Estimates, from a fitted model

For each compound: ML-estimated band gap E_g [electronvolts]; ML-estimated ΔH_f [eV per atom]; ML-estimated shear modulus [gigapascals]
Rb0.8Cs0.2YTe2 2.4 -1.60 17.2
LaVSe2O8 2.8 -2.02 32.5
BaCeSe3 1.7 -2.12 21.1
Ba1.03Sr0.97ZnWO6 3.6 -2.72 60
Cs6Sn2O6.72S0.28 [P21/c] 3.3 -1.81 12.2
Ge0.38Pb0.62Se 0.55 -0.42 18.1
Ce6Ta2Zn3As2O22 3.2 -3.02 53
B0.95In0.05P 2.1 -0.48 136
GeS0.25Se0.75 [Pnma] 1.3 -0.30 20.7
Pb0.87Ba0.13TiO3 3.6 -2.63 48.5
SrPrAgTe3 1.5 -1.38 19.9
Ca3LaTa3O12 4.6 -3.39 72
In3AgAs2Se2 0.50 -0.38 20.4
Na2Ni2O3 [#15] 2.1 -1.45 41.7
Cd13Sb10 0.47 -0.07 15.6
Si2WO7 3.9 -2.66 53
K5TeO4N [#36] 3.0 -1.39 11.5
Pb0.95Bi0.05Te0.55Se0.35S0.1 [#225] 0.25 -0.40 23.9
Ni0.08Co0.92AsS4 [#12] 1.4 -0.28 23.7
SrAl2Sn2S6 2.5 -1.18 18.9
K2BaV2S11 1.6 -1.04 11.0
Sr2La2O5 5.0 -3.41 49.8
C2PtO4 [#122] 3.0 -0.99 10.9
RbBr0.25Cl0.75 7.7 -2.19 7.4